Estimated by a model fitted to DFT

1. Mo(110)/NdMg₂(110): ML-estimated r2SCAN+rVV10 interface separation energy 2.91 J/m2
2. VIr₃(100)/Si(100): ML-estimated r2SCAN+rVV10 (remark: this method failed a lab check: work of separation) interface separation energy 5.85 J/m2
3. NbIr₃(111)/ZrMo₂(111): ML-estimated r2SCAN+rVV10 interface separation energy 5.85 J/m2
4. Cu(111)/SrMg(100): ML-estimated r2SCAN+rVV10 interface separation energy 2.08 J/m2
5. Fd-3m YIr2(100) on Fm-3m Ir2P(100): ML-estimated r2SCAN+rVV10 interface separation energy 4.7 J/m2
6. cubic PbTiO₃(100)/Ca₃Ti₂O₇(100): ML-estimated r2SCAN+rVV10 interface separation energy 2.85 J/m2
7. R-3m SrSn2As2(0001) on C2/c YNbO4(010): ML-estimated r2SCAN+rVV10 (remark: this method failed a lab check: work of separation) interface separation energy 0.34 J/m2
8. FeAl₆(001)/Si(111): ML-estimated r2SCAN+rVV10 (remark: this method failed a lab check: work of separation) interface separation energy 2.56 J/m2
9. Mo₃B₂(201)/Cu₂GeTe₃(010): ML-estimated r2SCAN+rVV10 interface separation energy 2.23 J/m2
10. AlInN₂(010) [wurtzite (10-10)]/CaZrO₃(100): ML-estimated r2SCAN+rVV10 interface separation energy 1.9 J/m2
11. Ti₂N(110)/Zr₅Te₆(112̄0): ML-estimated r2SCAN+rVV10 interface separation energy 2.48 J/m2
12. P42/mnm MoO2(001) on I4/mmm VNi3(001): ML-estimated r2SCAN+rVV10 interface separation energy 3.91 J/m2
13. I-42d MgGeP2(001) on P4/nmm PrSF(001): ML-estimated r2SCAN+rVV10 interface separation energy 0.9 J/m2
14. TiRe(100)/Ba₂BiSbO₆(011̄2): ML-estimated r2SCAN+rVV10 (remark: this method failed a lab check: work of separation) interface separation energy 1.5 J/m2
15. Fd-3m Si(110) on R-3m RbSmSe2(10-14): ML-estimated r2SCAN+rVV10 interface separation energy 0.76 J/m2
16. PdSi(111)/AuSn(101̄1): ML-estimated r2SCAN+rVV10 interface separation energy 1.89 J/m2